Neural-network predictions for possibly hypothetical materials (not simulated directly).

YNbB3 (I-4m2)
functional: ML-PBEsol
predicted band-gap energy: 0.0 eV

CaZr5Al6 (Immm)
functional: ML-r2SCAN
predicted band-gap energy: 0.0 eV

Ag3AlF6 (P2_1/c)
functional: ML-r2SCAN
hole eff. mass: 14 m0

Cu (001) coating on Ti2N (110) (anti-rutile structure)
functional: ML-r²SCAN+rVV10
remark: this method failed a lab check
work of separation W_sep: 3.2 J/m²